To the reader: each result here is what a machine-learned model estimates the named functional would give, not a calculation or measurement. Some random noise has been added.

The short answer is that the ML-predicted r2SCAN dopant segregation energy (best interface site relative to the semiconductor interior, negative if the interface is preferred) for an interstitial Co atom at the boundary between Ge(001) and a film of RuO2 (remark: an idealized interface) is -1.1 eV.
Using ML-predicted r2SCAN+rVV10, we find that the separation energy per unit area (after relaxation, impurity kept on the side that minimizes the energy) for the Bi(0001)/PtSi(111) (MnP structure) junction incorporating Al impurities at 9.8e14 cm⁻² (remark: this method has passed no lab check, and failed one on pairs that react) is about 1.0 J/m2.
Using ML-predicted HSE06, we find that the pair binding strength (energy by which the neutral pair lies below its separate neutral constituents) for the product of an extra Ni atom between lattice sites falling into a vacancy left by a missing Ga atom in InGaAs2 is 2.97 eV.
Note on crystalline InGaZnO4, with Ga and Zn ordered in rows with a single Zn vacancy sitting right next to Hf at a site normally held by Zn: neutral-pair binding energy (positive when the pair is more stable than its separate neutral parts) with ML-predicted HSE06 is about 4.1 eV.
[ML-predicted HSE06] The neutral-pair binding energy for the nearest-neighbour pair of an extra Li atom between lattice sites and one H atom in an interstitial position in SiGe, ordered as zinc blende (the real alloy is random) is 0.7 eV.
ML-predicted r2SCAN puts the best-site segregation energy (interface minus semiconductor interior) for Na at an interstitial site located at the Si(001)/ScGa2 boundary (remark: an idealized interface) at -0.63 eV.
Estimated neutral binding energy (referenced to the two isolated neutral defects, positive if pairing is favoured) for an extra Mn atom between lattice sites and the Hf_i defect side by side in bixbyite In2O3 (ML-predicted HSE06): -0.40 eV.
The ML-predicted HSE06 binding energy (separated minus paired, all defects neutral) for a defect pair in CeO2 (Fm-3m) with substitutional Bi on the O site next to the P_O substitutional defect is 1.5 eV.
Q: What is the ML-predicted HSE06 binding energy (separated minus paired, all defects neutral) for Y on the Ge sublattice and Na substituting for Si on neighbouring sites in SiGe, ordered as zinc blende (the real alloy is random)? A: 3.5 eV.
Checked the ML-predicted r2SCAN+rVV10 interfacial work of separation (both surfaces relaxed, impurity retained by the one that binds it more strongly) for TiAl(101) on Ti-ended Ti2SnC(0001) (211 MAX structure) with Ti at 13.8 atoms per nm² trapped beneath the film (remark: this method has passed no lab check, and failed one on pairs that react) and got 4.3 J/m².
Here the binding energy (neutral pair relative to its separate neutral parts, positive if bound) for a single Ta interstitial and the C_i defect side by side in bixbyite Y2O3 is given by ML-predicted HSE06 as 4.2 eV.
ML-predicted HSE06 predicts the pair stabilization energy (energy saved by combining two neutral defects into a neutral complex) for the vanadium interstitial as a nearest neighbour of one Bi atom in place of a host P atom in zinc-blende GaP to be 0.3 eV.
The ML-predicted r2SCAN interfacial work of separation (both surfaces relaxed, impurity retained by the one that binds it more strongly) for a film of Cr(110) on Pd2Si(10-11) (Fe2P structure) with N at a coverage of 0.57 ML at the interface (remark: not checked against measurements) is 1.36 J/m2.
The ML-predicted HSE06 result for the neutral-pair binding energy of one Ti atom in an interstitial position as a nearest neighbour of one Ag atom in an interstitial position in rhombohedral LaAlO3 is 0.5 eV.
Estimated stepwise interstitial binding energy for the complex formed when a single Cr interstitial joins a vacant site bordered by four C in substitutional positions in silicon (remark: all defects neutral) (ML-predicted HSE06): about 1.7 eV.
As for substitutional Ru on the Te site and substitutional Ni on the Te site on neighbouring sites in monolayer MoTe2, the pair dissociation energy (energy needed to split the neutral pair into isolated neutral defects) with ML-predicted HSE06 comes out at 1.0 eV.
